Learned estimates of DFT results for known or invented materials (not first-principles results):

ML-DFT-r2SCAN run on a-SiO₂/(Ag,Li)O_x/a-HfO₂ (Ag:Li = 50:50 in the interlayer) (remark: a learned potential made the glass; this method failed a lab check; the HfO2 is largely crystalline) finished: Vth change = -1.018 V
ML-DFT-r2SCAN run on a-SiO₂/(Mo,Be)O_x/a-HfO₂ (Mo:Be = 75:25 in the interlayer) (remark: a learned potential made the glass; this method failed a lab check; the HfO2 is largely crystalline) finished: Vth change = -0.121 V
ML-DFT-r2SCAN run on a-SiO₂/(Bi,Ti)O_x/a-HfO₂ (Bi:Ti = 50:50 in the interlayer) (remark: a learned potential made the glass; this method failed a lab check; the HfO2 is largely crystalline) finished: Vth change = -0.402 V
ML-DFT-r2SCAN run on a-SiO₂/(Ra,Zr)O_x/a-HfO₂ (Ra:Zr = 50:50 in the interlayer) (remark: a learned potential made the glass; this method failed a lab check; the HfO2 is largely crystalline) finished: Vth change = -0.739 V
ML-DFT-r2SCAN run on a-SiO₂/(Ho,Ga)O_x/a-HfO₂ (Ho:Ga = 50:50 in the interlayer) (remark: a learned potential made the glass; this method failed a lab check; the HfO2 is largely crystalline) finished: Vth change = -0.152 V
ML-DFT-r2SCAN run on a-SiO₂/(Na,Pm)O_x/a-HfO₂ (Na:Pm = 75:25 in the interlayer) (remark: a learned potential made the glass; this method failed a lab check; the HfO2 is largely crystalline) finished: Vth change = -1.371 V
ML-DFT-r2SCAN run on a-SiO₂/(Cs,Sn)O_x/a-HfO₂ (Cs:Sn = 50:50 in the interlayer) (remark: a learned potential made the glass; this method failed a lab check; the HfO2 is largely crystalline) finished: Vth change = -1.172 V
ML-DFT-r2SCAN run on amorphous SiO2/HfO2 with an oxide layer of 50% Ba and 50% Pa (remark: a learned potential made the glass; this method failed a lab check; the HfO2 is largely crystalline) finished: Vth change = -0.688 V
ML-DFT-r2SCAN run on amorphous SiO2/HfO2 with an oxide layer of 75% Ti and 25% Th (remark: a learned potential made the glass; this method failed a lab check; the HfO2 is largely crystalline) finished: Vth change = -0.137 V
ML-DFT-r2SCAN run on a-SiO₂/(Cs,Sc)O_x/a-HfO₂ (Cs:Sc = 50:50 in the interlayer) (remark: a learned potential made the glass; this method failed a lab check; the HfO2 is largely crystalline) finished: Vth change = -1.089 V
ML-DFT-r2SCAN run on a-SiO₂/(Yb,B)O_x/a-HfO₂ (Yb:B = 75:25 in the interlayer) (remark: a learned potential made the glass; this method failed a lab check; the HfO2 is largely crystalline) finished: Vth change = -0.228 V
ML-DFT-r2SCAN run on a-SiO₂/(Mo,Ce)O_x/a-HfO₂ (Mo:Ce = 75:25 in the interlayer) (remark: a learned potential made the glass; this method failed a lab check; the HfO2 is largely crystalline) finished: Vth change = -0.395 V